The following values are all machine-learning estimates of the named functional's results, rather than calculations or measurements. Some random noise has been added.

As for a tantalum–ruthenium defect pair ($\mathrm{Ta_{i}}$–$\mathrm{Ru_{i}}$) in zincblende SiGe (an ordered alloy), the association energy (neutral defects, positive = bound) with ML-hybrid DFT (HSE06) comes out at about 1.00 eV.
Our ML-hybrid DFT (HSE06) estimate of the binding energy (positive if they attract) (between neutral defects) for a Nb–Mg defect pair (Nb$_{\mathrm{Ge}}$–Mg$_{\mathrm{Si}}$) in zinc-blende GeSi (an ordered alloy) is about 1.8 eV.
For an interstitial fluorine atom neighboring a substitutional bismuth atom in Ge, the binding energy (> 0 is attractive) for neutral pair from neutral constituents expected from ML-hybrid DFT (HSE06) is 1.4 eV.
According to ML-hybrid DFT (HSE06), the association energy (isolated defects minus complex) for neutral defects for a H-for-Si substitution paired with an interstitial N atom (H_{Si}–Nᵢ) in zinc-blende SiGe (ordered arrangement of the alloy atoms) equals about 2.34 eV.
Note that the ML-hybrid DFT (HSE06) E_b for neutral pair from neutral constituents (energy cost of separating the pair) for the (Ag_Si + W_Si) complex in Si-I is 0.70 eV.
We consider a dopant-vacancy complex of composition Ga4V in diamond cubic Si (Fd-3m, #227) with an interstitial Nb atom attached, for which the ML-hybrid DFT (HSE06) capture energy (drop in energy on adding one neutral interstitial to the neutral cluster) is 1.72 eV.
For the binding energy of the complex (positive if bound) for neutral pair from neutral constituents of the complex formed by Co incorporated on the Si sublattice and vanadium in an interstitial position in zincblende Si₀.₅Ge₀.₅ (F4̄3m, compositionally ordered alloy), ML-hybrid DFT (HSE06) yields 2.34 eV.
